At the ML-r2SCAN meta-GGA level, rhombohedral AgCu₅Gd₃PtY₈ (R3m) shows a plasma frequency of 2.4 eV.
At the ML-r2SCAN, from the Fermi surface level, trigonal Ba₂Sn₅Th₄ (P3̄m1) shows an average plasma frequency of 1.4 eV.
According to ML-r2SCAN meta-GGA, orthorhombic Bi₂GeRu₃ (Cmc2₁) has a plasma frequency of 2.3 eV.
According to ML-r2SCAN meta-GGA, rhombohedral AgCo₂Sc₅Zr₅ (R3̄m) has a plasma frequency of 2.1 eV.
According to ML-r2SCAN meta-GGA, tetragonal LaRh₂Zn₉ (I4₁/amd) has a Drude plasma frequency calculated with r2SCAN of 3.2 eV.
According to ML-r2SCAN meta-GGA, orthorhombic IrLa₄Sn₃ (Pmm2) has a plasma frequency of 2.3 eV.
According to ML-r2SCAN+rVV10, orthorhombic N₅Sc₄Ta (Immm) has a plasma frequency of 4.5 eV.
According to ML-r2SCAN meta-GGA, tetragonal PdPt₁₂Sn₃ (P4/mmm) has a plasma frequency of 2.7 eV.
According to ML-r2SCAN+rVV10, Y8Ga3Te4S (R-3m) has a plasma frequency of 2.1 eV.
According to ML-r2SCAN meta-GGA, orthorhombic Ag₁₀BaGa₂ (Fmmm) has a plasma frequency of 4.8 eV.
According to ML-r2SCAN meta-GGA, IrAl6Si2 (P-62m) has a plasma frequency of 5.2 eV.
According to ML-r2SCAN meta-GGA, tetragonal OsSc₂Zn (P4/mmm) has a plasma frequency of 4.8 eV.
According to ML-r2SCAN meta-GGA, Y2NiSe (Cmcm) has a Drude plasma frequency calculated with r2SCAN of 2.9 eV.
At the ML-r2SCAN meta-GGA level, alpha-PdSnYb shows a plasma frequency of 3.0 eV.
At the ML-r2SCAN meta-GGA level, orthorhombic Ca₆Pd₅Pt (Immm) shows a plasma frequency of 4.0 eV.
According to ML-r2SCAN meta-GGA, monoclinic Be₂Cu₃SnTh (Cm) has a plasma frequency of 3.1 eV.
At the ML-r2SCAN meta-GGA level, MgNi14Sn (P4/mmm) shows a plasma frequency of 4.1 eV.
At the ML-r2SCAN meta-GGA level, tetragonal NbNi₃ (I4/mmm) shows a plasma frequency of 4.2 eV.
According to ML-r2SCAN meta-GGA, monoclinic Nb₁₄Si₈Tb₃Y₃ (C2/m) has a plasma frequency of 2.0 eV.
At the ML-r2SCAN meta-GGA level, Pd3Pt4Zn (C2/m) shows a plasma frequency of 4.4 eV.
According to ML-r2SCAN meta-GGA, LaPd12Zn3 (P4/mmm) has a plasma frequency of 3.6 eV.
According to ML-r2SCAN meta-GGA, orthorhombic Fe₂MnPd (Cmmm) has a plasma frequency of 4.9 eV.
According to ML-r2SCAN meta-GGA, orthorhombic Cu₁₆Na₅O₁₀Pd₂₄ (Cmmm) has a plasma frequency of 2.2 eV.
According to ML-r2SCAN meta-GGA, rhombohedral Fe₆Ge₃Pt₆Rh₈Ti₃ (R3m) has a plasma frequency of 2.5 eV.